These calculated values have been blurred a little, so none is exact.

Density functional theory with approximate r2SCAN puts the barrier to long-range migration in three dimensions for N diffusing interstitially in corundum aluminum oxide (q = +3) (remark: r2SCAN's barrier changed by +0.36 eV from the smaller supercell to the larger, so it may not be converged in the cell's size) at 3.4 eV.
[approximate r2SCAN] The binding energy of the complex (positive = bound) for N_{O}^- + H_{i}^- → (N_{O}–H_{i})^2- for a defect pair of a N atom occupying an O lattice site and H at an interstitial site in zircon-type hafnium silicate (remark: N_O–H_i(-2) is lower with its parts further apart) is 0.00 eV.
System: a defect pair of an Ag atom occupying a Zn lattice site and a Si atom occupying a Zn lattice site in zinc oxide; functional: approximate HSE06; binding energy of the complex (positive = bound) for neutral defects: 2.54 eV.
For reference, the approximate r2SCAN free energy of solute segregation to grain boundaries for Tl in W at 900 K is -1.86 eV.
The approximate r2SCAN prediction for the single-vacancy formation energy of vacancy-mediated Ru diffusion on the Ta sublattice in bcc tantalum is about 2.9 eV.
Going by approximate r2SCAN+rVV10 with HSE06 band edges, the VBM of PtTeSe relative to PtSSe for a PtSSe/PtTeSe van der Waals heterostructure (remark: this method failed a lab check: barrier for holes) should be about 0.50 eV.
Applied to a defect pair of a Cl atom occupying an O lattice site and a N atom occupying an O lattice site in β-gallium(III) oxide (C2/m), approximate r2SCAN gives the binding energy of the complex (positive = bound) for Cl_{O}^+ + N_{O}^+ → (Cl_{O}–N_{O})^2+ as about -0.12 eV.
According to approximate HSE06, the E(2-/3-) - E_VBM for a defect pair of a N atom occupying a P lattice site and a Ga monovacancy in gallium phosphide (remark: N_P–v_Ga can rearrange into a lower defect) equals about 0.9 eV.
